Neural-network predictions for known or invented materials (not simulated directly)

Within ML-r2SCAN+rVV10, the (001) surface of TaO(AsO4) in P21/c is found to have an ionization energy of 8.63 eV.
a Ga2VSe4(0001) slab in P-3m1, No. 164 (from the bulk band edges) was studied in ML-hybrid DFT (HSE06), where its ionization energy equals 4.83 eV.
amorphous (SnO₂)₀.₅₂₁(In₂O₃)₀.₁₈₃(SiO₂)₀.₂₆(GeO₂)₀.₀₃₆ was studied in ML-DFT (r2SCAN) (remark: a learned potential made the glass), where its static dielectric constant equals 12.3.
A Se antisite on the Bi site in BiOSe in I4/mmm, No. 139 (in the growth that favours it most) was studied in ML-r2SCAN with HSE06 band edges (remark: further charges may be stable), where its energy of defect formation with the Fermi level at the gap centre equals 1.46 eV.
Within ML-DFT (r2SCAN), W3Pt on amorphous SiO2 (remark: a learned potential made the glass) is found to have an unrelaxed work of adhesion of 1.32 J/m^2.
Within ML-DFT (r2SCAN), Al4Fe12Cu6Si2GeB2 in P-1, No. 2 is found to have a B_0 of 151 GPa.
single-layer phosphorene in contact with NbSe2 was studied in ML-r2SCAN+rVV10, where its rigid work of separation equals 0.31 J/m^2.
Within ML-r2SCAN+rVV10, Rh as a dilute alloying solute in carbon in P6_3/mmc, No. 194 is found to have an E_sol relative to the pure solute element of 5.53 eV.
SbSeS glass (atomic ratio Sb:Se:S = 31:55:14) was studied in ML-hybrid DFT (HSE06) (remark: a learned potential made the glass), where its predicted E_gap (excl. tail states) equals 1.48 eV.
Within ML-r2SCAN+rVV10, In30.5P4.6Al3.1O61.8 glass (remark: a learned potential made the glass) is found to have an energy of formation from the elements of -2.02 eV per atom.
Within ML-hybrid DFT (HSE06), Sr4PtZr3O12 in P-1, No. 2 is found to have an ε_∞ of 4.40.
Within ML-DFT (r2SCAN), LaYS2F2 in P4mm, No. 99 is found to have an isotope-pure κ_ph at room temperature, averaged over directions (BTE, r2SCAN) of 4.2 W/(m K).